{"compound": "Ca2AlCdO5", "space_group": "Cc", "method": "ML-r2SCAN+U", "conduction-band effective mass [m₀]": 3.3}
{"compound": "SiO2N", "space_group": "P2/m", "method": "ML-r2SCAN+rVV10", "conduction-band effective mass [m₀]": 1.93}